Values estimated by a neural network for known or invented materials

[ML-r²SCAN] Ga₃Cu₃Sb₄ (space group I4̄3d): frequency of the most intense IR-active phonon = 156 cm^-1
[ML-r²SCAN+rVV10 and r²SCAN] lanthanum metaborate (space group P6₃): frequency of the most intense IR-active phonon = 1165 cm^-1
[ML-r²SCAN] CdHf(BO₃)₂ (space group R3̄c): frequency of the most intense IR-active phonon = 1204 cm^-1
[ML-r²SCAN+rVV10 and r²SCAN] K₆Nb₃Ga₂Cu₅S₁₆ (space group Cm): frequency of the most intense IR-active phonon = 403 cm^-1
[ML-r²SCAN] Mg₂TaN₃ (space group Cmc2₁): frequency of the most intense IR-active phonon = 653 cm^-1
[ML-r²SCAN] Hf₂N₂IBr (space group P2₁/m): frequency of the most intense IR-active phonon = 463 cm^-1
[ML-r²SCAN+U and HSE06] NaLiNi(PO₄)F (space group P2₁/c): frequency of the most intense IR-active phonon = 1040 cm^-1
[ML-r²SCAN] Zn₂TeS (space group P3m1): frequency of the most intense IR-active phonon = 225 cm^-1